Output of a DFT surrogate for materials that may not exist.

crystal & space group & functional & estimated gap slope with log volume [eV] \\
\hline
Ag2HfTe3 & C2/m & ML-r2SCAN+rVV10 & 2.04 \\
monoclinic ordered I$_4$Br$_3$Li$_2$ & C2/c & ML-r2SCAN+rVV10 & 0.75 \\